Task: estimate the ML-DFT (r2SCAN) result for the (011) surface of SrBeF4 in P21/c.
Answer: ionization potential (IP) 9.0 eV

Task: estimate the ML-DFT (r2SCAN) result for Ba3CrS5 in P63/mcm.
Answer: ρ(300 K) 79 micro-ohm cm